{"formula": "Zr5Os3Li7", "sg": "#44", "case": "(110) face", "xc": "ML-DFT (r2SCAN)", "electron work function [eV]": 3.02}
{"formula": "Y2Rh3Ti", "sg": "#166", "case": "(10-14) face", "xc": "ML-DFT (r2SCAN)", "electron work function [eV]": 3.38}
{"formula": "SmCuGa2", "sg": "#139", "case": "(001) face", "xc": "ML-DFT (r2SCAN)", "electron work function [eV]": 4.06}
{"formula": "Ta8Fe", "sg": "I4/mmm", "case": "(114) surface", "xc": "ML-DFT (r2SCAN)", "electron work function [eV]": 4.38}